(100) Ca3Rh surface (space group Im-3, No. 204) / an ML model of the study of adsorption in HSE06 (starting from r²SCAN's structures) / adsorption energy of H by HSE06 -0.71 eV
(112) Al4PdTi15 surface (space group P4/mmm, No. 123) / ML-r2SCAN / adsorption energy of NH3 by r2SCAN -1.44 eV
(131) RuIn5 surface (space group Cmmm, No. 65) / an ML model of the study of adsorption in HSE06 (starting from r²SCAN's structures) / adsorption energy of H by HSE06 -0.30 eV
(100) Pt4B surface (space group I41/amd, No. 141) / an ML model of the study of adsorption in HSE06+D4 (starting from r²SCAN's structures) / adsorption energy of H by HSE06+D4 -0.78 eV
Zr5Hf3N2 (space group R-3m), (10-110) surface / ML-r2SCAN / adsorption energy of Cl by r2SCAN -3.34 eV
Ag8SiS6 (space group Pna21), (110) surface / ML-RPBE / adsorption energy of O by RPBE 1.87 eV
(100) SmHP4O12 surface (space group P-1, No. 2) / ML-BEEF-vdW, on RPBE's structures / adsorption energy of H by BEEF-vdW 1.40 eV
Hf2CuIn (space group I4/mmm), (100) surface / an ML model of the study of adsorption in HSE06 (starting from r²SCAN's structures) / adsorption energy of H by HSE06 -1.06 eV
Mg3Ni2Ga3 (space group Cmcm), (010) surface / ML-RPBE / adsorption energy of CO by RPBE -0.61 eV
(001) Sc2La3Si3 surface (space group Pmma, No. 51) / ML-RPBE / adsorption energy of H by RPBE -0.68 eV
(001) ZnSr3Sb2N6 surface (space group P21, No. 4) / an ML model of the study of adsorption in HSE06+D4 (starting from r²SCAN+rVV10's structures) / adsorption energy of S by HSE06+D4 -1.01 eV
(011) AlZnHf surface (space group Imma, No. 74) / ML-r2SCAN / adsorption energy of CO by r2SCAN -2.63 eV
(100) Cd2Sb4P2Ru2Se7 surface (space group Cmmm, No. 65) / an ML model of the study of adsorption in HSE06+D4 (starting from r²SCAN+rVV10's structures) / adsorption energy of O by HSE06+D4 0.94 eV
(101) orthorhombic CoP surface / ML-RPBE / adsorption energy of N by RPBE 0.90 eV
(0001) Ir2Ru surface (space group P-3m1, No. 164) / ML-RPBE / adsorption energy of C by RPBE 2.11 eV
(100) Tl2Te3 surface (space group C2/c, No. 15) / ML-RPBE / adsorption energy of S by RPBE 0.63 eV